{"formula": "In4Ge3O12", "sg": "P-1, No. 2", "case": "O monovacancy (VO)", "xc": "ML-HSE", "remark": "further charges may be stable", "(0/−1) acceptor level above the valence band [eV]": 3.4}
{"formula": "C22H12S", "sg": "P2_1, No. 4", "case": "N atom occupying a S lattice site (NS)", "xc": "ML-HSE", "remark": "further charges may be stable", "(0/−1) acceptor level above the valence band [eV]": 1.9}
{"formula": "BaCuScTe2Se", "sg": "Cmcm, No. 63", "case": "N atom occupying a Te lattice site (NTe)", "xc": "ML-r2SCAN+rVV10 with HSE06 band edges", "remark": "further charges may be stable", "(0/−1) acceptor level above the valence band [eV]": 0.0}
{"formula": "Ge(SeO3)2", "sg": "P2_1/c, No. 14", "case": "Al atom occupying a Ge lattice site (AlGe)", "xc": "ML-HSE", "remark": "further charges may be stable", "(0/−1) acceptor level above the valence band [eV]": 0.7}
{"formula": "bismuth gallium telluride (BiGaTe)", "sg": "Pm, No. 6", "case": "O atom occupying a Te lattice site (OTe)", "xc": "ML-HSE", "remark": "further charges may be stable", "(0/−1) acceptor level above the valence band [eV]": 1.2}
{"formula": "Cu2CdGeTe2S2", "sg": "Pmn21", "case": "Cu vacancy", "xc": "ML-HSE", "remark": "further charges may be stable", "(0/−1) acceptor level above the valence band [eV]": 0.0}
{"formula": "BiInO3 (bismuth indate)", "sg": "Pna2_1, No. 33", "case": "Au atom occupying a Bi lattice site (AuBi)", "xc": "ML-HSE", "remark": "further charges may be stable", "(0/−1) acceptor level above the valence band [eV]": 1.4}
{"formula": "copper gallium aluminum telluride (Cu2GaAlTe4)", "sg": "I-4, No. 82", "case": "Mg atom occupying a Ga lattice site (MgGa)", "xc": "ML-HSE", "remark": "further charges may be stable", "(0/−1) acceptor level above the valence band [eV]": 0.0}
{"formula": "SrGeTeS6", "sg": "P-6c2, No. 188", "case": "F atom occupying a S lattice site (FS)", "xc": "ML-DD-RSH-CAM", "remark": "further charges may be stable", "(0/−1) acceptor level above the valence band [eV]": 1.4}
{"formula": "Ga4SiO8", "sg": "C2/m, No. 12", "case": "C atom occupying an O lattice site (CO)", "xc": "ML-HSE", "remark": "further charges may be stable", "(0/−1) acceptor level above the valence band [eV]": 2.7}
{"formula": "Zn2Si2SbAs3", "sg": "C2, No. 5", "case": "Li atom occupying a Zn lattice site (LiZn)", "xc": "ML-HSE", "remark": "further charges may be stable", "(0/−1) acceptor level above the valence band [eV]": 0.0}
{"formula": "YCuTeS", "sg": "P21/c", "case": "Mg on Y's site", "xc": "ML-r2SCAN with HSE06 band edges", "remark": "further charges may be stable", "(0/−1) acceptor level above the valence band [eV]": 0.0}
{"formula": "BaY2O4 (barium yttrium oxide)", "sg": "Pnma, No. 62", "case": "Na atom occupying a Ba lattice site (NaBa)", "xc": "ML-r2SCAN with HSE06 band edges", "remark": "further charges may be stable", "(0/−1) acceptor level above the valence band [eV]": 0.9}
{"formula": "cadmium zinc telluride (Cd4ZnTe5)", "sg": "R3m, No. 160", "case": "Li atom occupying a Zn lattice site (LiZn)", "xc": "ML-HSE", "remark": "further charges may be stable", "(0/−1) acceptor level above the valence band [eV]": 0.1}
{"formula": "La2(SeO3)3 (lanthanum selenite)", "sg": "Pnma, No. 62", "case": "Mg atom occupying a La lattice site (MgLa)", "xc": "ML-r2SCAN with HSE06 band edges", "remark": "further charges may be stable", "(0/−1) acceptor level above the valence band [eV]": 1.2}
{"formula": "strontium yttrium phosphide (Sr3Y2P4)", "sg": "I-43m, No. 217", "case": "Ge atom occupying a P lattice site (GeP)", "xc": "ML-r2SCAN with HSE06 band edges", "remark": "further charges may be stable", "(0/−1) acceptor level above the valence band [eV]": 0.5}
{"formula": "CuGa3As2Se2", "sg": "P2_1/m, No. 11", "case": "As-on-Se antisite defect (AsSe)", "xc": "ML-r2SCAN+rVV10 with HSE06 band edges", "remark": "further charges may be stable", "(0/−1) acceptor level above the valence band [eV]": 0.2}
{"formula": "BaSiN2", "sg": "Cmce, No. 64", "case": "K atom occupying a Ba lattice site (KBa)", "xc": "ML-r2SCAN with HSE06 band edges", "remark": "further charges may be stable", "(0/−1) acceptor level above the valence band [eV]": 0.4}
{"formula": "Sr28Ca4Te3Se8S21", "sg": "P2_1/m, No. 11", "case": "Se-on-S antisite defect (SeS)", "xc": "ML-DD-RSH-CAM", "remark": "further charges may be stable", "(0/−1) acceptor level above the valence band [eV]": 3.2}
{"formula": "Te", "sg": "P3121", "case": "N on Te's site", "xc": "ML-DD-RSH-CAM", "remark": "further charges may be stable", "(0/−1) acceptor level above the valence band [eV]": 0.0}
{"formula": "HfSe3", "sg": "P21/m", "case": "As on Se's site", "xc": "ML-HSE", "remark": "further charges may be stable", "(0/−1) acceptor level above the valence band [eV]": 0.5}
{"formula": "cadmium zinc telluride (CdZnTe2)", "sg": "Cm, No. 8", "case": "Li atom occupying a Cd lattice site (LiCd)", "xc": "ML-r2SCAN+rVV10 with HSE06 band edges", "remark": "further charges may be stable", "(0/−1) acceptor level above the valence band [eV]": 0.0}
{"formula": "SiMoS4", "sg": "P-6m2", "case": "S on Si's site", "xc": "ML-HSE", "remark": "further charges may be stable", "(0/−1) acceptor level above the valence band [eV]": 1.0}
{"formula": "β-zinc oxalate", "case": "S atom occupying an O lattice site (SO)", "xc": "ML-r2SCAN with HSE06 band edges", "remark": "further charges may be stable", "(0/−1) acceptor level above the valence band [eV]": 4.6}